{"formula": "NaSc2SiO2C2", "sg": "R-3m", "xc": "ML-r²SCAN+rVV10", "K0 [GPa]": 145}
{"formula": "amorphous Sb-Ge-Te (32 at.% Ge and 6 at.% Te, balance Sb)", "xc": "ML-r²SCAN+rVV10", "remark": "a learned potential made the glass", "formation energy per atom [eV/atom]": 0.15}